{"formula": "amorphous Al76Hf24 oxynitride with 63% N", "xc": "ML-r2SCAN+rVV10", "remark": "a learned potential made the glass", "average number of nearest neighbors per cation": 4.50}
{"formula": "Zr₂NbH₆", "sg": "P1̄, #2", "xc": "ML-r2SCAN", "vF,rms [×10⁵ m/s]": 4.26}
{"formula": "double perovskite Cs₂NaEuF₆", "xc": "ML-r2SCAN", "electronic polarisability [Å³ per formula unit]": 12.5}
{"formula": "YGa7Al24N32", "sg": "Cm", "xc": "ML-r2SCAN shifted to the HSE06 gap", "n(589 nm)": 2.09}